Estimated by a model fitted to DFT

[ML-HSE06] bixbyite In2O3, complex of a Ca atom occupying an In site and an extra, interstitial O atom: complex binding energy for total charge 0 = 1.09 eV
[ML-r2SCAN] HfZrO4, interstitial As atom carrying total charge +1, ordered ferroelectric: energy barrier for diffusion (excluding formation) = 1.27 eV